Estimates for ideal, clean interfaces

{"compound": "Cu3VS4 (110) (P-43m) on a Mg2Si (110) (Fm-3m) substrate", "method": "ML-r2SCAN+rVV10", "work of separation [J/m²]": 1.13}
{"compound": "Zn (0001) (P63/mmc) on a BeAl2O4 (010) (Pnma) substrate", "method": "ML-r2SCAN+rVV10", "remark": "this method failed a lab check: work of separation", "work of separation [J/m²]": 0.82}
{"compound": "P4/nmm ZrS(001) on F-43m AlSb(110)", "method": "ML-r2SCAN+rVV10", "remark": "this method failed a lab check: work of separation", "work of separation [J/m²]": 0.38}
{"compound": "TaN (10-10) (P-6m2) on a TlI (010) (Cmcm) substrate", "method": "ML-r2SCAN+rVV10", "remark": "this method failed a lab check: work of separation", "work of separation [J/m²]": 0.42}
{"compound": "Fm-3m LaTe(100) on I41md TaP(103)", "method": "ML-r2SCAN+rVV10", "work of separation [J/m²]": 1.71}
{"compound": "BaTiO3 (010) (Amm2) on an Ag2SO4 (011) (Fddd) substrate", "method": "ML-r2SCAN+rVV10", "work of separation [J/m²]": 1.31}
{"compound": "Fm-3m ScSe(100) on Imm2 Cu2SnTe3(121)", "method": "ML-r2SCAN+rVV10", "work of separation [J/m²]": 0.83}
{"compound": "TiAl3 (101) (I4/mmm) on a Ta2Ni (110) (I4/mcm) substrate", "method": "ML-r2SCAN+rVV10", "work of separation [J/m²]": 4.3}
{"compound": "YCu5 (11-21) (P6/mmm) on an AuZn (110) (Pm-3m) substrate", "method": "ML-r2SCAN+rVV10", "work of separation [J/m²]": 2.87}
{"compound": "Pd (001)/Mo2N (001)", "method": "ML-r2SCAN+rVV10", "remark": "this method has passed no lab check, and failed one on pairs that react", "work of separation [J/m²]": 3.73}
{"compound": "ZrTe3 (10-1) (P21/m) on a NbAs2 (001) (C2/m) substrate", "method": "ML-r2SCAN+rVV10", "work of separation [J/m²]": 1.74}
{"compound": "Ti3SiC2 (0001) (P63/mmc) on a B6P (01-12) (R-3m) substrate", "method": "ML-r2SCAN+rVV10", "remark": "this method failed a lab check: work of separation", "work of separation [J/m²]": 5.37}
{"compound": "Ba2ZnN2 (001) (I4/mmm) on a MgGeAs2 (001) (I-42d) substrate", "method": "ML-r2SCAN+rVV10", "work of separation [J/m²]": 1.68}
{"compound": "Zr3Al3C5 (0001) (P63/mmc) on a Nb5Ge3 (101) (I4/mcm) substrate", "method": "ML-r2SCAN+rVV10", "work of separation [J/m²]": 2.77}
{"compound": "CoAl (110) (Pm-3m) on a PtIn2 (111) (Fm-3m) substrate", "method": "ML-r2SCAN+rVV10", "work of separation [J/m²]": 2.21}
{"compound": "Fe3Al (110) (Fm-3m) on a HfO2 (100) (P42/nmc) substrate", "method": "ML-r2SCAN+rVV10", "remark": "this method failed a lab check: work of separation", "work of separation [J/m²]": 1.64}
{"compound": "SmRh (110) (Pm-3m) on a LiTl (111) (Pm-3m) substrate", "method": "ML-r2SCAN+rVV10", "work of separation [J/m²]": 1.72}
{"compound": "BN (110) (F-43m) on an AgGaTe2 (101) (I-42d) substrate", "method": "ML-r2SCAN+rVV10", "work of separation [J/m²]": 0.43}
{"compound": "ZrC (100) (Fm-3m) on a V2AlC (0001) (P63/mmc) substrate", "method": "ML-r2SCAN+rVV10", "work of separation [J/m²]": 3.93}
{"compound": "Ccce AuSn4(001) on Immm Ti3B4(001)", "method": "ML-r2SCAN+rVV10", "work of separation [J/m²]": 2.18}
{"compound": "La (0001) (P63/mmc) on a HoMg (100) (Pm-3m) substrate", "method": "ML-r2SCAN+rVV10", "work of separation [J/m²]": 1.84}
{"compound": "AlTi4N3 (0001) (P63/mmc) on a WSi2 (110) (I4/mmm) substrate", "method": "ML-r2SCAN+rVV10", "work of separation [J/m²]": 5.21}
{"compound": "CdSe (100) (F-43m) on a Ba2PbO4 (001) (I4/mmm) substrate", "method": "ML-r2SCAN+rVV10", "work of separation [J/m²]": 0.81}
{"compound": "Fm-3m Pd(111) on F-43m BP(111)B", "method": "ML-r2SCAN+rVV10", "remark": "this method failed a lab check: work of separation", "work of separation [J/m²]": 3.32}
{"compound": "Pt3Sn(111) on Si2N2O(110) (sinoite structure)", "method": "ML-r2SCAN+rVV10", "remark": "this method failed its lab check", "work of separation [J/m²]": 1.92}
{"compound": "P63/mmc RhTe(10-10) on Fm-3m Rb2TeCl6(110)", "method": "ML-r2SCAN+rVV10", "remark": "this method failed a lab check: work of separation", "work of separation [J/m²]": 0.17}
{"compound": "ThRh3 (110) (Pm-3m) on a Pd (110) (Fm-3m) substrate", "method": "ML-r2SCAN+rVV10", "work of separation [J/m²]": 4.12}
{"compound": "ThNi2 (10-11) (P6/mmm) on an Al (100) (Fm-3m) substrate", "method": "ML-r2SCAN+rVV10", "work of separation [J/m²]": 3.01}
{"compound": "W (110) (Im-3m) on a BaCeO3 (010) (Pnma) substrate", "method": "ML-r2SCAN+rVV10", "remark": "this method failed a lab check: work of separation", "work of separation [J/m²]": 1.71}
{"compound": "Fm-3m PbS(100) on Fm-3m K2Te(111)", "method": "ML-r2SCAN+rVV10", "work of separation [J/m²]": 0.29}
{"compound": "Cu2GeTe3 (010) (Imm2) on a CoCr2O4 (110) (Fd-3m) substrate", "method": "ML-r2SCAN+rVV10", "remark": "this method failed a lab check: work of separation", "work of separation [J/m²]": 1.05}
{"compound": "Ni (111) (Fm-3m) on a Zr2Ni (101) (I4/mcm) substrate", "method": "ML-r2SCAN+rVV10", "work of separation [J/m²]": 4.25}